Machine-learning estimates, not calculations

## rock-salt MgO, Sn_Mg-Zr_Mg pair
estimated HSE06 results
stabilization energy of the pair in Sn_Mg(+2) + Zr_Mg(+2) → Sn_Mg–Zr_Mg(+4): -1.7 eV